Estimates from a network trained on simulations for possibly hypothetical materials (not first-principles results):

With ML-r2SCAN+rVV10, we obtain for Sc₂SiSe₅ (P1̄) a magnetic moment of 0.000 μ_B/atom.
Calculations on BaPdSb₂ (Cmcm) with ML-r2SCAN+rVV10 yield a magnetic moment of 0.000 μ_B/atom.
With ML-r2SCAN+U, we obtain for KY₂MnO₅ (Immm) a magnetic moment of 0.001 μ_B/atom.
With ML-r2SCAN meta-GGA, we obtain for Sm₅Te₇ (C2/m) (remark: 4f moments left out) a magnetic moment of 0.000 μ_B/atom.
Calculations on MnNb₂Cd₂In₂SnO₁₃ (C2/c) with ML-r2SCAN+rVV10 yield a magnetic moment of 0.000 μ_B/atom.
With ML-GGA-PBEsol, we obtain for ScPdZn (F4̄3m) a magnetic moment of 0.000 μ_B/atom.
With ML-r2SCAN+rVV10, we obtain for Pb₂La₂O₇ (P1̄) a magnetic moment of 0.000 μ_B/atom.
Calculations on BaLaO₂ (Fd3̄m) with ML-r2SCAN meta-GGA yield a magnetic moment of 0.000 μ_B/atom.
Calculations on ZnSiF₇ (Pc) with ML-r2SCAN+U+rVV10 yield a magnetic moment of 0.056 μ_B/atom.
Calculations on Bi₄Ag₃O₁₂ (Im3̄) with ML-r2SCAN meta-GGA yield a magnetic moment of 0.001 μ_B/atom.
Calculations on PdGe (F-43m) with ML-HSE06+D3 yield a magnetic moment of 0.000 μ_B/atom.
With ML-r2SCAN meta-GGA, we obtain for SrCu₄Al₈ (I4/mmm) a magnetic moment of 0.000 μ_B/atom.